Approximate values from a learned model for materials that may not exist (not calculations).

cubic SrSe(100) on top of FeSiO3(0001) [R-3c] was studied in ML-r²SCAN+rVV10 (remark: this method failed a lab check), where its work of separation equals 0.94 J/m².

cubic HfO2(110) on top of rhombohedral LiNbO3(11-20) was studied in ML-r²SCAN+rVV10 (remark: this method failed a lab check), where its work of separation equals 2.30 J/m².

Within ML-r²SCAN+rVV10, C11b TaNi2(001) on top of orthorhombic Pt3Ge2(100) (remark: this method failed a lab check) is found to have a work of separation of 3.93 J/m².

rutile-type RuO2(110) on top of rhombohedral PdCoO2(01-15) was studied in ML-r²SCAN+rVV10 (remark: this method failed a lab check), where its work of separation equals 1.94 J/m².

cubic TiN(100) on top of orthorhombic KO(010) was studied in ML-r²SCAN+rVV10 (remark: this method failed a lab check), where its work of separation equals 0.67 J/m².

Within ML-r²SCAN+rVV10, Fm-3m TbAs(100) on Fm-3m Au(100), fit 4 (remark: this method failed a lab check) is found to have a work of separation of 1.76 J/m².

InSe(0001) [P63/mmc] on top of hexagonal MoP(10-10) was studied in ML-r²SCAN+rVV10 (remark: this method failed a lab check), where its work of separation equals 0.32 J/m².

Within ML-r²SCAN+rVV10, cubic ZnTe(110) on top of hexagonal ZnO(11-20) (remark: this method failed a lab check) is found to have a work of separation of 0.54 J/m².

R-3m NaTmS2(0001) on Im-3m W(111), fit 3 was studied in ML-r²SCAN+rVV10 (remark: this method failed a lab check), where its work of separation equals 1.20 J/m².

Pbcm CaNb2O4(100) on I-4 Cu2ZnSnS4(001) was studied in ML-r²SCAN+rVV10 (remark: this method failed a lab check), where its work of separation equals 1.59 J/m².

Within ML-r²SCAN+rVV10, tetragonal CuMnAs(001) on top of cubic GaP(100) (remark: this method failed a lab check) is found to have a work of separation of 2.64 J/m².

cubic Fe(110) on top of fcc Cu(111), lattice match 4 was studied in ML-r²SCAN+rVV10 (remark: this method failed a lab check), where its work of separation equals 4.02 J/m².

trigonal MgAl2C2(0001) on top of PbFCl-type LaSF(001) was studied in ML-r²SCAN+rVV10 (remark: this method failed a lab check), where its work of separation equals 0.66 J/m².

trigonal SrGeTeO6(0001) on top of rhombohedral BiAlO3(11-20) was studied in ML-r²SCAN+rVV10 (remark: this method failed a lab check), where its work of separation equals 0.88 J/m².

Within ML-r²SCAN+rVV10, tetragonal NbAs(001) on top of cubic YNiBi(110) (remark: this method failed a lab check) is found to have a work of separation of 3.01 J/m².

Within ML-r²SCAN+rVV10, orthorhombic ZrSi(001) on top of emplectite BiCuS2(001) (remark: this method failed a lab check) is found to have a work of separation of 1.65 J/m².